# Values estimated by a neural network for real and hypothetical materials

ML-r2SCAN run on HfMnSr2O6 (No. 14) (remark: without LO-TO splitting) finished: top optical phonon = 819 cm⁻¹
ML-HSE06 run on Ca2Ba3N4 (C2/m) finished: estimated band gap = 0.0 eV
ML-r2SCAN+rVV10 run on SnK2As2 (No. 72) finished: bulk modulus = 22 GPa
ML-r2SCAN+rVV10 run on copper (111)/1L lead iodide finished: unrelaxed work of separation = 0.4 J/m²
ML-HSE06 run on PtNiGd2O6 (No. 14), Ru at the Pt position (remark: further charges may be stable) finished: transition level above valence band (+1/0) = 1.2 eV
ML-r2SCAN run on RbS2N7O6 (No. 2), (010)-oriented surface, from the bulk band edges finished: ionization potential = 7.6 eV
ML-r2SCAN run on TbCaH5 (No. 15) finished: energy of formation = -0.7 eV per atom
ML-r2SCAN run on Al2CdAs2Te (No. 36), (010)-oriented surface finished: ionization potential = 5.4 eV
ML-r2SCAN+rVV10 run on C10H9ClN2O4 (P21) finished: energy of formation = -0.2 eV per atom
ML-r2SCAN+rVV10 with HSE06 band edges run on C2/c SrAl4O7(001) on F-43m GaAs(110) finished: valence offset (film less substrate) = -3.0 eV
ML-r2SCAN run on La14Ga8Pd7 (I41/a), Ga and Pd on each other's sites, charge: 0 finished: energy to exchange two nearby atoms = 0.4 eV
ML-HSE06 run on a-Si0.67Al0.29Ti0.04O1.215N0.427 (remark: a learned potential made the glass) finished: estimated gap with tail states = 3.7 eV